Rough figures, taken from calculations and perturbed at random

- baddeleyite-type HfO2, S_O–V_O: approximate HSE06 (remark: a level of S_O–v_O may be missing) E_b for S_O^{0} + V_O^{+2} ⇌ (S_O–V_O)^{+2} (energy cost of separating the pair) 1.59 eV